{"formula": "B41Fe35Mo13Ni11 glass", "xc": "ML-r2SCAN", "remark": "a learned potential made the glass", "mean bond distance [Å]": 2.37}
{"formula": "Zn5La", "sg": "P4/mmm, No. 123", "xc": "ML-r2SCAN", "DOS at the Fermi level [per eV per atom]": 0.45}
{"formula": "La5MgGa4", "sg": "P4/mmm, No. 123", "xc": "ML-r2SCAN", "DOS at the Fermi level [per eV per atom]": 0.6}
{"formula": "La3SnPd12", "sg": "P4/mmm, No. 123", "xc": "ML-r2SCAN", "small-sphere absorption in water over the 400–700 nm range [μm²/μm³]": 11}